Estimated by a model fitted to DFT

tetragonal Na2HgO2(110)/trigonal CaCd2Sb2(0001) stack; ML-predicted r2SCAN+rVV10; ideal work of separation 0.57 J/m²
Pnnm CrB4(101) on Cmcm InPO4(011); ML-predicted r2SCAN+rVV10 (remark: this method failed a lab check: work of separation); ideal work of separation 1.58 J/m²
cubic YPt3(111)/tetragonal tantalum dioxide (101) stack; ML-predicted r2SCAN+rVV10; ideal work of separation 2.95 J/m²
tetragonal TiGa3(112)/trigonal Sb2Te(0001) stack; ML-predicted r2SCAN+rVV10; ideal work of separation 0.91 J/m²
α-Ti3AlC2(0001)/hexagonal scandium diboride (11-20) stack; ML-predicted r2SCAN+rVV10; ideal work of separation 4.13 J/m²
cubic MgAu(100)/cubic scandium dodecaboride (100) stack; ML-predicted r2SCAN+rVV10; ideal work of separation 2.4 J/m²
Pd(001) on V-ended V3Si(001) (A15 structure); ML-predicted r2SCAN+rVV10 (remark: this method has passed no lab check, and failed one on pairs that react); ideal work of separation 5.01 J/m²
Fm-3m Cu(111) on P63mc ZnO(11-20); ML-predicted r2SCAN+rVV10 (remark: this method failed a lab check: work of separation); ideal work of separation 1.43 J/m²
P4/nmm Ta2Se(001) on Pm-3n Mo3Ge(100); ML-predicted r2SCAN+rVV10; ideal work of separation 1.86 J/m²
P-3m1 PdTe2(0001) on P63/mmc La(0001); ML-predicted r2SCAN+rVV10; ideal work of separation 2.39 J/m²
P63/mmc Zr3Al3C5(0001) on F-43m BAs(111)A; ML-predicted r2SCAN+rVV10 (remark: this method failed a lab check: work of separation); ideal work of separation 2.62 J/m²
P63/mmc Sm(0001) on R-3m RbTmS2(10-14); ML-predicted r2SCAN+rVV10 (remark: this method failed a lab check: work of separation); ideal work of separation 1.45 J/m²
tetragonal InGaP2(100) [zincblende (110)]/hexagonal lead iodide (0001) stack; ML-predicted r2SCAN+rVV10; ideal work of separation 0.21 J/m²
P4/nmm SrTiN2(001) on I41/a BaWO4(001); ML-predicted r2SCAN+rVV10; ideal work of separation 0.84 J/m²
I4/mcm Nb5Si3(101) on P6/mmm HfB2(11-20); ML-predicted r2SCAN+rVV10; ideal work of separation 4.44 J/m²
face-centered cubic palladium(110)/orthorhombic Pd2B(101) stack; ML-predicted r2SCAN+rVV10; ideal work of separation 3.98 J/m²
cubic lanthanum tristannide (100)/rutile-type iridium oxide (110) stack; ML-predicted r2SCAN+rVV10; ideal work of separation 3.22 J/m²
Fm-3m Rh(110) on C2/m CoGe(100); ML-predicted r2SCAN+rVV10; ideal work of separation 4.73 J/m²
hexagonal vanadium phosphide (10-10)/cubic TbHg(110) stack; ML-predicted r2SCAN+rVV10; ideal work of separation 2.32 J/m²
P63/mcm Mn5Ge3(10-10) on Pm-3n W(110); ML-predicted r2SCAN+rVV10; ideal work of separation 4.39 J/m²
tetragonal Hf3Te2(001)/body-centered cubic niobium(100) stack; ML-predicted r2SCAN+rVV10; ideal work of separation 1.62 J/m²
cubic ScPd3(110)/trigonal silver subfluoride (10-10) stack; ML-predicted r2SCAN+rVV10; ideal work of separation 2.94 J/m²
inverse perovskite Ti3InN(100)/hexagonal nickel antimonide (10-11) stack; ML-predicted r2SCAN+rVV10; ideal work of separation 3.18 J/m²
orthorhombic Gd3GaO6(110)/orthorhombic silicon disulfide (010) stack; ML-predicted r2SCAN+rVV10; ideal work of separation 0.29 J/m²
tetragonal Hf3Ge2(110)/TiAl3-type NbGa3(101) stack; ML-predicted r2SCAN+rVV10; ideal work of separation 3.68 J/m²
tetragonal TiAlN2(001) [rock salt (100)]/TiAl3-type NbGa3(001) stack; ML-predicted r2SCAN+rVV10; ideal work of separation 2.11 J/m²
Im-3m V(111) on Pnma SrCaGe(001); ML-predicted r2SCAN+rVV10 (remark: this method failed a lab check: work of separation); ideal work of separation 1.84 J/m²
Cmcm ZrSi2(010) on Fm-3m ThSe(100); ML-predicted r2SCAN+rVV10; ideal work of separation 2.28 J/m²
L12 ThRh3(100)/triclinic Nb2Se9(001) stack; ML-predicted r2SCAN+rVV10 (remark: this method failed a lab check: work of separation); ideal work of separation 3.32 J/m²
nickel monoaluminide (110) in contact with rutile-type germanium dioxide (100); ML-predicted r2SCAN+rVV10 (remark: this method failed a lab check: a work of adhesion's change between two substrates); ideal work of separation 1.02 J/m²
Fm-3m Cu(111) on P-3m1 CaCd2Sb2(10-11); ML-predicted r2SCAN+rVV10 (remark: this method failed a lab check: work of separation); ideal work of separation 1.48 J/m²
cubic SiC2N4(110)/cubic zinc sulfide (110) stack; ML-predicted r2SCAN+rVV10; ideal work of separation 0.32 J/m²